Surrogate-model predictions

1. alpha-quartz germanium oxide, O vacancy next to Cu incorporated on the Ge sublattice: ML-predicted HSE06 pair binding energy (Cu_Ge^0 + V_O^2+ -> (Cu_Ge-V_O)^2+, positive if bound) 1.74 eV